formula	symmetry	theory	predicted Eg^dir (with SOC) [eV]
SrCaPbCl6	I41cd, No. 110	ML-HSE	4.55